Machine-learning estimates, not calculations

Within estimated r²SCAN+rVV10, the hexagonal Ti2GaN(0001)/trigonal ZrSe2(0001) interface (remark: this method failed a lab check: work of separation) is found to have a work per unit area to separate the interface into two free surfaces of 2.25 J/m².
the trigonal Ni2In3(01-11)/orthorhombic Pd3S(001) interface was studied in estimated r²SCAN+rVV10, where its work per unit area to separate the interface into two free surfaces equals 2.62 J/m².
Within estimated r²SCAN+rVV10, the cubic LaRh2(110)/monoclinic Sr2B2O5(101) interface (remark: this method failed a lab check: work of separation) is found to have a work per unit area to separate the interface into two free surfaces of 1.31 J/m².
the orthorhombic YSi(001)/cubic ZnSe(111)A interface was studied in estimated r²SCAN+rVV10 (remark: this method failed a lab check: work of separation), where its work per unit area to separate the interface into two free surfaces equals 1.25 J/m².